Estimates, from a fitted model

For each compound: ML-estimated band gap [eV]; ML-estimated coefficient of thermal conductivity [W/(m K)]; ML-estimated volume per atom [Å³]
SbP: 0.8 9.2 23.9
Sc0.98Eu0.02PO4: 7.0 10.0 10.72
MgBO3: 7.4 16.0 8.81
AsZn2YO6: 4.2 3.16 12.28
Li2ZrF2S2O6: 5.3 1.97 13.56
K2Cd3Sn2S8: 2.5 1.02 27.0
rhombohedral Zr0.3Hf0.7NBr (R-3m): 2.5 4.32 18.98
Se0.96Te0.04: 1.7 1.05 27.7
Na3SrGa5O10: 3.9 3.06 13.62
RuS1.89Se0.06: 1.4 15.8 14.76
Cd13Be3ErRbSe18: 2.1 1.35 26.1
SrNiGe1.92Pb0.08O6: 3.4 2.82 12.60
CrPSI4: 1.2 0.77 32.9
rhombohedral AlMgAsSe (R3m): 2.8 9.8 24.0
K2PdBr0.48Cl3.52: 1.8 1.12 29.5
K0.1GdCs0.9S2: 3.7 1.52 29.3
Sn0.9966Te0.05Se0.95: 0.79 1.16 27.2
BaCu2Sn0.91Ge0.09Se4: 1.6 0.76 26.3
Sr0.01Eu0.99O: 1.1 2.63 17.00
Nb2Tb4S11: 1.5 1.34 20.0
CdMgSi2P4: 2.2 10.6 20.8
EuCu3Fe1.6Al2.4O12: 1.0 5.00 9.71
Pr1.97Gd0.03O3: 4.1 2.59 16.01
Zn0.49Sn1.51N2: 1.3 14.1 14.00
Nb1.94Ta0.06Sn2O7: 2.4 1.42 13.89
Ho2TeI4O14: 3.8 1.35 15.36
ScLa3Ca3O9: 5.4 1.72 14.87
CeClTe: 1.6 1.24 28.2
DyCa3SbN2: 1.2 2.22 21.1
NdBaSi2S6: 3.2 0.87 23.6
Eu3Hg0.5Ge0.1Si0.9S7: 1.9 1.12 22.7
Ti0.95Ta0.05O2: 3.3 5.4 10.80